# Machine-learning estimates for possibly hypothetical materials (not calculations)

Calculations on a MoO₂(100) [P4₂/mnm] contact on BiAlO₃(11-20) [R3c] with ML-r2SCAN+rVV10 with HSE06 band edges (remark: this method failed a lab check) yield an electron barrier of 1.05 eV. With ML-r2SCAN+rVV10 with HSE06 band edges, we obtain for a MoTe₂(001) [P2₁/m] contact on BaPdS₂(110) [Cmcm] (remark: this method failed a lab check) an electron barrier of 0.64 eV. With ML-r2SCAN+rVV10 with HSE06 band edges, we obtain for a Fe(110) [Im-3m] contact on BiOF(001) [P4/nmm] (remark: this method failed a lab check) an electron barrier of 0.60 eV. Calculations on a VB₂(10-11) [P6/mmm] contact on InS(010) [Pnnm] with ML-r2SCAN+rVV10 with HSE06 band edges (remark: this method failed a lab check) yield an electron barrier of 0.61 eV.